| crystal | method | n-SBH [eV] |
|---|---|---|
| Ni(001) on diamond-structured C(001) | ML-r²SCAN+rVV10 with HSE06 band edges | 4.38 |